crystal, method, remark, n-type Schottky barrier [eV]
Dy2O3(110) [Ia-3] covered by Pb(100) [Fm-3m], ML-r2SCAN+rVV10 with HSE06 band edges, this method failed a lab check; 4f levels left out, 2.0
"RbLuSe2(0001) [R-3m] covered by V5Si3(110) [I4/mcm], fit 2", ML-r2SCAN+rVV10 with HSE06 band edges, this method failed a lab check, 2.6
SnSb2Te4(0001) [R-3m] covered by ScAl3(100) [Pm-3m], ML-r2SCAN+rVV10 with HSE06 band edges, this method failed a lab check, -0.2
Ba2In2O5(100) [Ima2] covered by Co2CrIn(110) [Fm-3m], ML-r2SCAN+rVV10 with HSE06 band edges, this method failed a lab check, 0.6
P4/mmm FePt(100) on Ia-3 Gd2O3(110), ML-r2SCAN+rVV10 with HSE06 band edges, this method failed a lab check; 4f levels left out, 1.5
RbAgO(101) [I4/mmm] covered by Ti3AlC2(0001) [P63/mmc], ML-r2SCAN+rVV10 with HSE06 band edges, this method failed a lab check, 0.7
InAs(110) [F-43m] covered by NbGa3(101) [I4/mmm], ML-r2SCAN+rVV10 with HSE06 band edges, this method failed a lab check, -0.4
Pm-3m CoAl(110) on C2/m CuNbO3(110), ML-r2SCAN+rVV10 with HSE06 band edges, this method failed a lab check, 0.6
"ZnGeAs2(101) [I-42d] covered by YMg(100) [Pm-3m], fit 2", ML-r2SCAN+rVV10 with HSE06 band edges, this method failed a lab check, 0.5
Pm-3m Ba3SnO(110) on Fd-3m Bi2Sn2O7(110), ML-r2SCAN+rVV10 with HSE06 band edges, this method failed a lab check, 0.5
SrY2O4(001) [Pnma] covered by TiAl3(101) [I4/mmm], ML-r2SCAN+rVV10 with HSE06 band edges, this method failed a lab check, 1.0
PbPo(100) [Fm-3m] covered by NbAs2(20-1) [C2/m], ML-r2SCAN+rVV10 with HSE06 band edges, this method failed a lab check, 0.0